According to ML-r2SCAN, ScIr4Zn8 (I4/mmm) has a compression modulus of 154 GPa.
At the ML-HSE06 level, Mg on In's site in Na2InGaSe4 (I-4) (remark: further charges may be stable) shows a trap level Et − Ev (0/1-) of 0.43 eV.
According to ML-r2SCAN+rVV10, LiBiSe2 (P3m1) (at 300 K) has a lattice thermal conductivity κl in the absence of isotopic disorder of 2.01 W m-1 K-1.
According to ML-r2SCAN, Pd8Ti (Cm) (remark: without LO-TO splitting) has a highest-frequency Γ mode without LO–TO splitting of 238 cm-1.
According to ML-r2SCAN, RhSn3Sr (I4mm) has a formation energy from the elements of -0.59 eV atom⁻¹.
At the ML-r2SCAN with HSE06's shift level, a-La0.85Lu0.15O0.6N0.6 (remark: a learned potential made the glass; this method failed a lab check) shows an estimated optical gap E_opt from Tauc extrapolation of 2.65 eV.
According to ML-r2SCAN, AuGa2Li (Fm-3m) has a modulus of rigidity (G) of 12.9 GPa.
According to ML-r2SCAN, As2HfMgO8 (P-3) has a formation energy from the elements of -2.23 eV atom⁻¹.